Output of a DFT surrogate.

crystal, symmetry, theory, E(lowest non-FM order) − E(FM) [meV per magnetic atom]
AgMn2O4, "P-6, #174", ML-r2SCAN+U, -3
CuMn2AlO6, "C2/m, #12", ML-r2SCAN+U, -11
rutile-type VF2, -, ML-r2SCAN+U, -15
CsKMnV2O7, "P4_2/mnm, #136", ML-r2SCAN+U, -3